YPt2/Si(100) Schottky contact, with B segregation | ML-r²SCAN | specific interfacial energy 0.24 J/m^2
IrGe on ZnTe(110) | ML-r²SCAN | specific interfacial energy 1.11 J/m^2
Pd5In3/CdTe(110) Schottky contact | ML-r²SCAN | specific interfacial energy 0.72 J/m^2
NbPtSi on CdZnTe2(001) | ML-r²SCAN | specific interfacial energy 1.29 J/m^2
ErPt2/InP(110) Schottky contact | ML-r²SCAN | specific interfacial energy 0.33 J/m^2
VIr3/AlP(001) Schottky contact | ML-r²SCAN | specific interfacial energy 0.99 J/m^2
Eu/3C-SiC(110) Schottky contact | ML-r²SCAN | specific interfacial energy 1.16 J/m^2
Y3Au2/AlGaN2(000-1) Schottky contact | ML-r²SCAN | specific interfacial energy 0.12 J/m^2
Ni2Ga3/O-terminated diamond(111) Schottky contact | ML-r²SCAN | specific interfacial energy -3.13 J/m^2
CuS/BAs(110) Schottky contact | ML-r²SCAN | specific interfacial energy 0.87 J/m^2
LaSi2 on AlGaSb2(001) | ML-r²SCAN | specific interfacial energy -0.13 J/m^2
AuCu on β-Ga2O3(-201) | ML-r²SCAN | specific interfacial energy 1.48 J/m^2
Ti5Te4/6H-SiC(000-1) Schottky contact | ML-r²SCAN | specific interfacial energy 1.57 J/m^2
ErZn12/diamond(100) Schottky contact | ML-r²SCAN | specific interfacial energy 4.02 J/m^2
Re/Ge(111) Schottky contact | ML-r²SCAN | specific interfacial energy 1.38 J/m^2
NbGa3/ZnO(10-10) Schottky contact | ML-r²SCAN | specific interfacial energy 0.94 J/m^2
TiNi/SiGe(100) Schottky contact | ML-r²SCAN | specific interfacial energy 0.01 J/m^2
NiAs/BeTe(001) Schottky contact | ML-r²SCAN | specific interfacial energy 1.01 J/m^2
TiCu2Al/CdS(0001) Schottky contact | ML-r²SCAN | specific interfacial energy 0.00 J/m^2
Ti2Ga3/GaSb(110) Schottky contact | ML-r²SCAN | specific interfacial energy 0.99 J/m^2
Hf5Si3/AlGaN2(10-10) Schottky contact | ML-r²SCAN | specific interfacial energy 0.70 J/m^2
Ru/BAs(001) Schottky contact | ML-r²SCAN | specific interfacial energy 1.43 J/m^2
HfZn2/InAlAs2(001) Schottky contact | ML-r²SCAN | specific interfacial energy 0.34 J/m^2
IrSi/InGaP2(110) Schottky contact | ML-r²SCAN | specific interfacial energy 1.22 J/m^2
TiGa3/Si(110) Schottky contact, with H segregation | ML-r²SCAN | specific interfacial energy 0.96 J/m^2
Zr2Si/ZnS(110) Schottky contact | ML-r²SCAN | specific interfacial energy 0.07 J/m^2
ScAs on In2AsP(110) | ML-r²SCAN | specific interfacial energy 0.68 J/m^2
TiFe/InGaP2(110) Schottky contact | ML-r²SCAN | specific interfacial energy 0.37 J/m^2
HfRh3/AlGaN2(10-10) Schottky contact | ML-r²SCAN | specific interfacial energy 1.56 J/m^2
PtGe2 on 4H-SiC(000-1) | ML-r²SCAN | specific interfacial energy 1.35 J/m^2
ScZn12/Si(100) Schottky contact, with Sb segregation | ML-r²SCAN | specific interfacial energy 0.91 J/m^2
Mo3Ga on 4H-SiC(0001) | ML-r²SCAN | specific interfacial energy 2.18 J/m^2